## amorphous Hf0.67La0.21Si0.09Al0.03O0.752N0.752
ML-r²SCAN results
remark: a learned potential made the glass
static relative permittivity: 23.0

## NiSi(111) with a Cu3Au(111) overlayer
ML-r2SCAN+rVV10 results
remark: this method failed a lab check
work of separation: 2.84 J/m^2